- Y3Zn2Cu6RhAu (C2/m): ML-r²SCAN Im ε_inter at ħω = 1 eV 38.5